Machine-learning estimates

Bi2Ge3S6 (space group R3m) / ML-r2SCAN+rVV10 / tensile modulus 46.4 GPa
NdTaGe3 (space group P-4m2) / ML-r²SCAN / R(650 nm) 52.5 %
KMg2Cd2Sb3 (space group Pnma) / ML-r2SCAN with spin–orbit coupling / α (VB spin splitting) 0.0000 eV Å
Nb4Ga3 (space group P6/mmm) / ML-r²SCAN / L* 79.6
CdV2O6 (space group C2/m), antisite vanadium on the Cd sublattice, in the growth that favours it most / ML-r2SCAN with HSE06 band edges (remark: further charges may be stable) / formation energy at the VBM for charge state +1 -2.00 eV
InO(OH) (space group Pmn21), at 300 K / ML-r²SCAN / median mean free path of heat-carrying phonons 69 nm
FrRb5Pd2F10 (space group Cmcm), Ti substituting for Fr (Ti_Fr) / ML-HSE (remark: further charges may be stable) / transition level ε(1+/0) measured down from the CBM 1.93 eV
TeHf2O7 (space group P1) / ML-r²SCAN / intensity of the strongest IR band 1162 km/mol
SrY4InAs2PSe3 (space group P2/m) / ML-r2SCAN+rVV10 / density of states at the Fermi energy 0.112 per eV per atom
Ta2PdPt6 (space group C2/m) / ML-r²SCAN / Debye-averaged speed of sound 2.50 km s⁻¹
Zr10Sc5Al3Zn4Ga8 (space group Cmc21) / ML-r²SCAN / mass density 5.93 g/cm3
bismuth oxybromide (001) on a gallium phosphide (110) substrate / ML-r2SCAN+rVV10 with HSE06 band edges / conduction-band edge of BiOBr above that of GaP -1.63 eV
Cr3Ir2PdGa3 (space group I4/mmm) / ML-r²SCAN / absorption cross section per unit volume of a small sphere in water from 400 to 700 nm 12.1 μm²/μm³
Sc2ZrMn9 (space group P4/mmm) / ML-r²SCAN / C12 32 GPa
ErMn4Al4V4 (space group I4/mmm) / ML-r²SCAN / interband ε_2 at 1.5 eV 26.0
CuIn2S4 (space group Fd-3m) / ML-r²SCAN / absorption cross section per unit volume of a small sphere in water from 400 to 700 nm 3.26 μm²/μm³
SrCa2MoO6 (space group P-1) / ML-HSE / refractive index 1.96
DyInTe3 (space group R3m) / ML-r2SCAN, of the electrons alone, at long wavelengths / birefringence magnitude 0.163
Ti2Co3Be (space group P63/mmc) / ML-r²SCAN / tensile modulus 132 GPa
silicon (110)/PtSb interface, with segregated As / ML-r2SCAN with HSE06 band edges (remark: this method failed a lab check) / p-type SBH 0.62 eV
Ba3Na2MgTe3S3 (space group P-1) / ML-r2SCAN+rVV10 / vibrational free energy at 600 K -202 meV atom⁻¹
amorphous TaNbOx (Ta:Nb = 91:9) / ML-r2SCAN+rVV10 (remark: a learned potential made the glass) / average distance between bonded atoms 1.955 Å
Zn2HfIn (space group P4/mmm) / ML-r²SCAN / L* 76.9
Y6MgIr5 (space group Cmmm) / ML-r²SCAN / R(450 nm) 36.4 %